Calculated results with some random noise added

cubic BN, Be_B-Mg_B complex by approximate HSE06 → ε(-1/-2) − E_V 1.53 eV